Provenance: each value below was estimated by a machine-learned model emulating the named method, and none was calculated or measured. Some random noise has been added.

Property: complex binding energy (sum of the two neutral formation energies minus that of the neutral pair); system: Hf at an interstitial site with Si at a site normally held by As as its nearest neighbour in BAs (F-43m); estimated HSE06 value: about 2.2 eV.
Using estimated HSE06, we find that the binding energy (neutral pair relative to its separate neutral parts, positive if bound) for the nearest-neighbour configuration of interstitial Ru and Ta on the Ti sublattice in rutile TiO2 is -0.4 eV.
We report the estimated HSE06 pair binding energy (neutral charge states, negative if unbound) for a vacancy left by a missing Ti atom as a nearest neighbour of the Zn interstitial in anatase TiO2 as 6.0 eV.
For reference, the estimated HSE06 neutral complex binding energy for BeO (P63mc) with Sb at a site normally held by O sitting right next to a single Au interstitial is -0.5 eV.
At the estimated HSE06 level, the neutral complex binding energy for the nearest-neighbour configuration of interstitial Pt and Sn substituting for Ca in CaF2 (Fm-3m) is about 1.6 eV.
With exchange and correlation described by estimated HSE06, the defect-defect binding energy for a single O interstitial and Se occupying one O site side by side in Si2N2O (Cmc21) (remark: all defects neutral) is -0.1 eV.
The estimated HSE06 result for the pair dissociation energy (energy needed to split the neutral pair into isolated neutral defects) of the nearest-neighbour configuration of Nb occupying one Ti site and an interstitial Ti atom in rutile TiO2 is about -0.07 eV.
Modelling one Se atom in place of a host O atom directly beside the Se-on-O substitution in SrTiO3 (I4/mcm) with estimated HSE06, one finds that the defect binding energy (pair and separate parts all uncharged, positive means bound) is about -0.02 eV.
For reference, the estimated HSE06 pair binding energy for the nearest-neighbour pair of substitutional Sc on the Ti site and interstitial Zr in anatase TiO2 (remark: all defects neutral) is 4.5 eV.
Note on an interstitial F atom and the Cl_i defect in adjacent positions in the bulk hexagonal BN lattice: binding energy (cost of moving the two defects far apart, all species neutral) with estimated HSE06 is 1.7 eV.
For a single Sn atom replacing W adjacent to a vacancy left by a missing Se atom in WSe2 (P63/mmc), we find the estimated HSE06 binding energy (neutral pair relative to its separate neutral parts, positive if bound) to be 1.9 eV.
Going by estimated HSE06, the pair stabilization energy (energy saved by combining two neutral defects into a neutral complex) for a pair of adjacent defects in quartz-type GeO2 comprising the V_Ge defect and the Ag_i defect should be 6.1 eV.
The estimated HSE06 data give the binding energy (energy released when two neutral defects form a neutral pair) for Ga2O3 with a single Sr atom replacing Ga sitting right next to a single Al atom replacing Ga as 0.45 eV.
